Estimates for ideal, clean interfaces

Fm-3m Ag(100) on R-3m B13C2(01-15) was studied in ML-r²SCAN+rVV10, where its work per unit area to separate the interface into two free surfaces equals 2.17 J/m^2.